Mn4PSe3 (space group Cmmm) by ML-DFT (PBEsol) -> compression modulus 86 GPa
Be3Lu4O9 (space group Amm2, #38) by ML-r2SCAN meta-GGA -> isotopically pure average lattice thermal conductivity at 300 K (r2SCAN, BTE) 4.0 W m-1 K-1
Sc5Ru4Si10 (space group P4/mbm, #127) by ML-r2SCAN meta-GGA -> plasma frequency 2.29 eV
C16H17N5O2 (space group Cc, #9) by ML-r²SCAN+rVV10 -> m_e* 8.2 m_0
Ba2CrNbO6 (space group Fm-3m, #225) by ML-HSE06 hybrid DFT -> estimated E_gap 3.51 eV
MgIn2HfN4 (space group I-42m, #121), vacant nitrogen site (Va_N) by ML-HSE06 hybrid DFT (remark: further charges may be stable) -> donor level (0/+) above E_v 2.28 eV
BiGaO3/Ba0.5Ca0.5GeO3 heterostructure (substrate: SrTiO3(001)) by an ML model of a dielectric-dependent hybrid with spin–orbit coupling (remark: this method failed a lab check) -> hole barrier from the first layer into the second layer 0.98 eV
WN(10-10) contact to CaP(10-10) by ML-r²SCAN+rVV10 with HSE06 band edges (remark: this method failed a lab check) -> Schottky barrier height for electrons 0.46 eV
Na2NiS2 (space group Cmc2_1, #36) by ML-HSE06 hybrid DFT -> estimated E_gap 2.43 eV
C26H26O2Ta10S14 (space group P-1, #2), (010) surface by ML-r²SCAN+rVV10 -> surface energy γ 0.16 J m-2
Ag2HgSiS4 (space group Pna2_1, #33) by ML-HSE06 hybrid DFT -> estimated E_gap 1.93 eV
PbSn3(SeO4)4F8 (space group P1, #1) by ML-r²SCAN+rVV10 -> m_e* 0.69 m_0
barium nickel tetrafluoride (space group Cmc2_1, #36) by ML-r2SCAN meta-GGA -> hole effective mass m_p* 16.7 m_0
Zn0.9Ti0.1O1.1/GaN by ML-r²SCAN with hybrid band edges (remark: a learned potential made the glass; this method failed a lab check) -> conduction band offset (CBO, the insulator relative to the semiconductor) -0.38 eV
Te(10-10) on a BaSnO3(100) substrate by ML-r²SCAN+rVV10 with HSE06 band edges -> hole barrier from the film into the substrate 2.15 eV
amorphous In14As26Te37Se23 (at.%) by ML-r2SCAN meta-GGA (remark: a learned potential made the glass) -> zero-frequency dielectric constant 21.9
Ti2N(110) covered by In(101) by ML-r²SCAN+rVV10 (remark: this method failed a lab check) -> work of interfacial separation per unit area 2.59 J m-2
Y2Co2Ga (space group C2/m, #12), (112) surface by ML-r2SCAN meta-GGA -> surface energy γ 1.28 J m-2
Sr2ScAl3Ga4Se11 (space group P2_1, #4) by ML-r2SCAN meta-GGA -> m_e* 1.16 m_0
La3CuSiS7 (space group P6_3, #173) by ML-r²SCAN+rVV10 -> estimated E_gap 1.96 eV
Rb2MgZn2S4 (space group C2/m, #12) by ML-r2SCAN meta-GGA -> isotopically pure average lattice thermal conductivity at 300 K (r2SCAN, BTE) 1.47 W m-1 K-1
AgCuSbO4 (space group P2_1/c, #14) by ML-r2SCAN meta-GGA -> estimated E_gap 0.51 eV
Dy6IrO12 (space group R-3, #148) by ML-HSE06 hybrid DFT (remark: 4f levels left out) -> estimated E_gap 2.12 eV
Y2SeS2 (space group P-3m1, #164), (01-11) surface by ML-r2SCAN meta-GGA -> ionization potential 5.80 eV